Surrogate-model predictions

| Compound | Theory | Remark | Interfacial work of separation [J m-2] |
|---|---|---|---|
| AlB2-type ThNi$_2$(0001)/cubic Mo$_3$Ga(100) | ML-predicted r2SCAN+rVV10 | - | 5.1 |
| hexagonal Ti(10-10)/hexagonal Hf(0001) | ML-predicted r2SCAN+rVV10 | - | 4.1 |
| CsCl-type YbPd(111)/D03 Fe$_3$Al(100) | ML-predicted r2SCAN+rVV10 | - | 2.9 |
| tetragonal FePt(001)/stannite Cu$_2$CdGeTe$_4$(103) | ML-predicted r2SCAN+rVV10 | this method failed a lab check: work of separation | 2.5 |
| hexagonal Nb$_2$GaC(0001)/cubic ScPt$_3$(110) | ML-predicted r2SCAN+rVV10 | - | 5.5 |
| cubic YPt$_3$(110)/tetragonal Ti$_5$Se$_4$(100) | ML-predicted r2SCAN+rVV10 | - | 2.5 |
| tetragonal Nb$_3$B$_2$(100)/cubic NaF(100) | ML-predicted r2SCAN+rVV10 | this method failed a lab check: work of separation | 1 |
| Cmcm TaB(010) on P21/c HfO2(11-1) | ML-predicted r2SCAN+rVV10 | this method failed a lab check: work of separation | 2.6 |
| Pt(001) on TiSi(001) (FeB structure) | ML-predicted r2SCAN+rVV10 | this method has passed no lab check, and failed one on pairs that react | 5 |
| β-W(100)/cubic V$_3$Sb(110) | ML-predicted r2SCAN+rVV10 | - | 6.5 |
| monoclinic CuAl(11-2)/tetragonal ZnCN$_2$(110) | ML-predicted r2SCAN+rVV10 | this method failed a lab check: work of separation | 0.9 |
| hcp Er(0001)/hexagonal ZrNi$_3$(10-11) | ML-predicted r2SCAN+rVV10 | - | 4.1 |
| rhombohedral NiS(11-20)/rhombohedral B$_{13}$C$_2$(01-15) | ML-predicted r2SCAN+rVV10 | - | 2.6 |
| hexagonal Ti(10-10)/orthorhombic Mo$_2$C(111) | ML-predicted r2SCAN+rVV10 | - | 5.2 |
| cubic MgPd(111)/cubic GaP(111)B | ML-predicted r2SCAN+rVV10 | this method failed a lab check: work of separation | 2.4 |
| Cmcm Y3Ge4(001) on R-3m GaGeTe(0001) | ML-predicted r2SCAN+rVV10 | this method failed a lab check: work of separation | 0.6 |
| tetragonal Mo$_2$B(001)/cubic SrTiO$_3$(100) | ML-predicted r2SCAN+rVV10 | this method failed a lab check: work of separation | 3.3 |
| cubic BaF$_2$(110)/rhombohedral RbDyO$_2$(10-14) | ML-predicted r2SCAN+rVV10 | - | 0.6 |
| orthorhombic Pd$_2$B(101)/ε-GaSe(0001) | ML-predicted r2SCAN+rVV10 | this method failed a lab check: work of separation | 0.6 |
| B$_{27}$-TiB(210)/trigonal BaMg$_2$P$_2$(10-11) | ML-predicted r2SCAN+rVV10 | this method failed a lab check: work of separation | 1.5 |
| tetragonal MoO$_2$(100)/tetragonal BaTiO$_3$(100) | ML-predicted r2SCAN+rVV10 | this method failed a lab check: work of separation | 1 |
| hexagonal Ti$_2$GaC(0001)/α-MoB(001) | ML-predicted r2SCAN+rVV10 | - | 5.3 |
| γ-AgI(100)/tetragonal InGaSb$_2$(001) [zincblende (100)] | ML-predicted r2SCAN+rVV10 | - | 0.8 |
| hexagonal NbAu$_2$(10-10)/tetragonal Hf$_2$Ge(112) | ML-predicted r2SCAN+rVV10 | - | 4.5 |
| tetragonal CrO$_2$(110)/orthorhombic Zn$_2$SnO$_4$(001) [spinel (100)] | ML-predicted r2SCAN+rVV10 | this method failed a lab check: work of separation | 1.7 |
| PdCu3(100) deposited on Ag2BaSnSe4(001) | ML-predicted r2SCAN+rVV10 | this method failed a lab check: work of separation | 1.6 |
| BaNiO3(10-10) deposited on AlPO4(10-10) | ML-predicted r2SCAN+rVV10 | - | 0.4 |
| Fm-3m PbSe(100) on F-43m BeS(100) | ML-predicted r2SCAN+rVV10 | - | 0.6 |
| I4/mcm Nb5Si3(100) on P4/nmm InBi(001) | ML-predicted r2SCAN+rVV10 | - | 2.3 |
| fluorite-type NiSi$_2$(110)/cubic Ir(100) | ML-predicted r2SCAN+rVV10 | - | 4.7 |
| monoclinic MoO$_2$(010)/cubic SrTl(110) | ML-predicted r2SCAN+rVV10 | - | 1.5 |
| Ti(0001) on LaGaO3(100) (orthorhombic perovskite structure) | ML-predicted r2SCAN+rVV10 | this method failed a lab check: a work of adhesion's change between two substrates | 3.7 |